Approximate values from a learned model for possibly hypothetical materials (not calculations)

[ML-r2SCAN+rVV10 with HSE06 band edges] CuP2Se (Pbca), I substituting for Se (remark: further charges may be stable): transition level above valence band (0/-1) = 0.91 eV
[ML-r2SCAN+rVV10 with HSE06 band edges] ZrGeTe4 (Cmc2_1), Sb substituting for Te (remark: further charges may be stable): transition level above valence band (0/-1) = 0.05 eV
[ML-r2SCAN+rVV10 with HSE06 band edges] ZnSnSbAs (Cc), Co substituting for Sn (remark: further charges may be stable): transition level above valence band (0/-1) = 0.16 eV
[ML-DD-RSH-CAM] AlTaO4 (Pbcn), V on Ta's site (remark: further charges may be stable): transition level above valence band (0/-1) = 2.92 eV
[ML-r2SCAN with HSE06 band edges] TlH5C6O3 (R3m), Li substituting for H (remark: further charges may be stable): transition level above valence band (0/-1) = 3.47 eV
[ML-r2SCAN with HSE06 band edges] Ba2Lu(CO3)2F3 (Pbcn), missing O atom (remark: further charges may be stable): transition level above valence band (0/-1) = 6.35 eV
[ML-r2SCAN with HSE06 band edges] LiCaP (C2/m), missing P atom (remark: further charges may be stable): transition level above valence band (0/-1) = 2.04 eV
[ML-hybrid DFT (HSE06)] Li2CdGeS4 (I-4), C substituting for S (remark: further charges may be stable): transition level above valence band (0/-1) = 2.07 eV
[ML-hybrid DFT (HSE06)] IrPSe (Pbca), missing Se atom (remark: further charges may be stable): transition level above valence band (0/-1) = 1.57 eV
[ML-hybrid DFT (HSE06)] BaLaAuTeSe2 (Cmcm), K on Ba's site (remark: further charges may be stable): transition level above valence band (0/-1) = 0.01 eV
[ML-r2SCAN+rVV10 with HSE06 band edges] Cu2InGaTe2Se2 (C2), Zn substituting for In (remark: further charges may be stable): transition level above valence band (0/-1) = 0.01 eV
[ML-r2SCAN with HSE06 band edges] AlF3 (Cmcm), Mg on Al's site (remark: further charges may be stable): transition level above valence band (0/-1) = 3.23 eV
[ML-hybrid DFT (HSE06)] GaAlAs2 (P-4m2), Mg on Ga's site (remark: further charges may be stable): transition level above valence band (0/-1) = 0.02 eV
[ML-r2SCAN with HSE06 band edges] CaSb2O6 (P-31m), Mn substituting for Sb (remark: further charges may be stable): transition level above valence band (0/-1) = 2.44 eV
[ML-r2SCAN with HSE06 band edges] GaPO4 (Amm2), interstitial P (remark: further charges may be stable): transition level above valence band (0/-1) = 4.72 eV
[ML-hybrid DFT (HSE06)] FeTe2 (Pnnm), Br substituting for Te (remark: further charges may be stable): transition level above valence band (0/-1) = 0.88 eV